Estimates from a network trained on simulations for real and hypothetical materials (not calculations).

Within ML-r2SCAN, Er18Ti2Cu3Rh4 [P4/mmm] is found to have a Drude plasma energy ħΩ_p of 1.61 eV.

Be on Si's site in Bi12SiO20 [I23] (in the growth that favours it most) was studied in ML-r²SCAN with HSE06 band edges (remark: further charges may be stable), where its formation energy with the Fermi level at midgap equals 0.25 eV.

β-copper(II) orthovanadate was studied in ML-HSE06, where its high-frequency relative permittivity equals 4.52.

A (110) slab of ZnBeTe2 [Pmn21] (from the bulk band edges) was studied in ML-HSE06, where its IP equals 5.48 eV.

Within ML-PBEsol + spin-orbit coupling, PuTi3N4 [Pm-3m] is found to have an electron-phonon resistivity at 300 K of 39.8 μΩ-cm.

the IrSi/AlP(110) contact was studied in ML-r2SCAN, where its interfacial energy σ equals 1.36 J/m².

K6FeSb5S12 [C2] was studied in ML-HSE06, where its predicted band-gap energy equals 2.02 eV.

Within ML-HSE06, LiPdIO6 [P-31c] is found to have a predicted band-gap energy of 3.47 eV.